According to ML-RPBE, a (001) slab of ZrTi3W4C8 (#71) has an adsorption energy of H by RPBE of -0.02 eV.
At the ML model of the study of adsorption in HSE06 (starting from r²SCAN's structures) level, a (10-12) slab of TaV4N5 (#187) shows an adsorption energy of N by HSE06 of -1.82 eV.
At the ML-RPBE level, a (110) slab of Ti4ON (#109) shows an adsorption energy of C by RPBE of 0.98 eV.
According to an ML model of the study of adsorption in HSE06 (starting from r²SCAN's structures), a (001) slab of PuMn2Sn2 (#139) has an adsorption energy of H by HSE06 of -0.15 eV.
According to ML-RPBE, a (100) slab of Ni5Ga2Al (#65) has an adsorption energy of OOH by RPBE of 3.18 eV.
According to ML-RPBE, a (111) slab of Rh3Ni13 (#38) has an adsorption energy of S by RPBE of -1.73 eV.
At the ML-RPBE level, a (101) slab of ZrCr2Si6 (#21) shows an adsorption energy of O by RPBE of -1.15 eV.
According to ML-DFT-r2SCAN, the (010) surface of HfPtAu2 (Cmcm) has an adsorption energy of O by r2SCAN of 1.62 eV.
At the ML-DFT-r2SCAN level, a (11-20) slab of Hf6Sn2Ge (#189) shows an adsorption energy of OH by r2SCAN of -2.90 eV.
According to ML-RPBE, the (112) surface of LaNiRhGa2 (P4/nmm) has an adsorption energy of S by RPBE of -1.82 eV.
According to an ML model of the study of adsorption in HSE06 (starting from r²SCAN's structures), a (010) slab of MnZrVO4 (#63) has an adsorption energy of H by HSE06 of 0.14 eV.
According to an ML model of the study of adsorption in HSE06+D4 (starting from r²SCAN's structures), a (001) slab of SrSc2O4 (#4) has an adsorption energy of OH by HSE06+D4 of 0.83 eV.